{"formula": "CaYPd4Si4", "sg": "#123", "xc": "ML-r²SCAN", "plasma frequency [eV]": 5.11}
{"formula": "OsRu/a-ZrO2", "xc": "ML-r²SCAN", "remark": "a learned potential made the glass; this method failed a lab check", "effective work function [eV]": 4.51}
{"formula": "a-Dy0.8Zr0.2O1.6/4H-SiC heterojunction", "xc": "ML-r2SCAN with hybrid band edges", "remark": "a learned potential made the glass; this method failed a lab check; 4f levels left out", "electron barrier [eV]": 0.01}
{"formula": "AlOs on amorphous HfSiO4", "xc": "ML-r²SCAN", "remark": "a learned potential made the glass", "unrelaxed work of separation [J/m²]": 1.41}
{"formula": "KYSnS4", "sg": "#4", "case": "(10-1) surface, from the bulk band edges", "xc": "ML-HSE06", "ionization potential [eV]": 6.12}
{"formula": "CaCdGe2As4", "sg": "I-4", "case": "Ru on Ge's site", "xc": "ML-HSE06", "remark": "further charges may be stable", "transition level above valence band (0/-1) [eV]": 0.63}
{"formula": "amorphous Si0.74Zr0.26O1.33N0.44", "xc": "ML-r²SCAN", "remark": "a learned potential made the glass", "static dielectric constant": 8.3}
{"formula": "BiFeO3", "sg": "#6", "xc": "ML-r2SCAN+U and HSE06", "electronic permittivity": 5.86}